Rough figures, taken from calculations and perturbed at random.

Here the binding energy (positive if they attract) (Be_In(-1) + v_P(+1) → Be_In–v_P(0)) for a vacancy on the P sublattice paired with Be on the In site (V(P)–Be(In)) in indium(III) phosphide is given by approximate HSE06 as 0.73 eV.
Density functional theory with approximate r²SCAN (VASP, relaxed) puts the segregation energy from the bulk for wide model 1 of the a-Ti₀.₅₀(Si,Ge)0.50/Si₀.₅Ge₀.₅ interface with S_Ge in plane 2 (site 4, first shell of 2 Ge and 2 Si) at about -2.11 eV.
Checked the approximate r²SCAN (Ansatz, unrelaxed, k points: 4, spin orbit: False) segregation energy from the bulk for B for Si in the film (site 1, with 3 Hf and 3 Si as neighbours) at a contact of amorphous Hf0.50Si0.50 on Si, sample 4 and got -1.3 eV.
For F on the O site (F(O)) in α-quartz germania, the metastable transition level above valence band (0/-1) expected from approximate PBE0 is about 3.8 eV.
For R-3c Zr3O(0001) on Fddd TiSi2(010), approximate r²SCAN+rVV10 gives the work of separation as 3.53 J/m².
Turning to RhAs on ZnS(001) (remark: this method failed its lab check), the approximate r²SCAN with HSE06 band edges hole barrier amounts to 1.83 eV.
Going by approximate HSE06 with spin–orbit coupling, the hole barrier from the first layer into the second for an In₀.₂₅Al₀.₅₆₂₅Ga₀.₁₈₇₅P/Al₀.₆₈₇₅Ga₀.₃₁₂₅As₀.₁₂₅P₀.₈₇₅ heterostructure on GaAs(001) should be -0.18 eV.
With the approximate HSE06 functional, the segregation energy (from the interior of Al0.25Ga0.75N) for Sn_Al or Sn_Ga at the Al₀.₂₅Ga₀.₇₅N/GaN(0001) interface (2D concentration of 2.85×10¹⁴ atoms per cm²) works out to about -0.04 eV.
Checked the approximate r²SCAN+rVV10 with HSE06 band edges valence offset (film less substrate) for a BaSe₃ (001) (P-42₁m)/SrTe (100) (Fm-3m) heterostructure and got -1.12 eV.
